Output of a DFT surrogate for possibly hypothetical materials:

With ML-r²SCAN, we obtain for BaCdF4 (space group Cmc21) a hole effective mass along [001] of 6.4 mₑ. Calculations on CoIn2Se4 (space group P-42m) with ML-r²SCAN yield a hole effective mass along [001] of 2.59 mₑ. With ML-r²SCAN, we obtain for rhombohedral CaPbGd2O6 (space group No. 146) a hole effective mass along [001] of 5.9 mₑ. Calculations on rhombohedral Sr3La4O9 (space group No. 146) with ML-r²SCAN yield a hole effective mass along [001] of 3.8 mₑ. Calculations on TlP4N7 (space group Pmn21) with ML-r²SCAN yield a hole effective mass along [001] of 2.17 mₑ. With ML-r²SCAN, we obtain for AgTlHgF6 (space group P-31c) a hole effective mass along [001] of 6.3 mₑ. Calculations on orthorhombic FrClO4 (space group No. 62) with ML-r²SCAN yield a hole effective mass along [001] of 16.5 mₑ. Calculations on BaAg2Se2 (space group Fddd) with ML-r²SCAN yield a hole effective mass along [001] of 1.10 mₑ. With ML-r2SCAN+U, we obtain for monoclinic Sr5Si2Ni2O11 (space group No. 15) a hole effective mass along [001] of 5.9 mₑ. Calculations on triclinic C15H19N (space group No. 2) with ML-r2SCAN+rVV10 yield a hole effective mass along [001] of 5.6 mₑ. With ML-r2SCAN+rVV10, we obtain for hexagonal ordered Cs0.5Rb0.5YO2 (space group No. 187) a hole effective mass along [001] of 5.5 mₑ. With ML-r²SCAN, we obtain for triclinic Ba2PrNdMg2Cd2O9 (space group No. 1) a hole effective mass along [001] of 2.67 mₑ.